Task: estimate the ML-r²SCAN+rVV10 with HSE06 band edges result for monolayer HfSe2 on TaN(100) (remark: this method failed a lab check).
Answer: n-SBH 0.16 eV

Q: What does ML-r²SCAN+rVV10 with HSE06 band edges give for monolayer MoSSe (Se side down) contacted by Pb(100) (remark: this method failed a lab check)?
A: The n-SBH is 0.64 eV.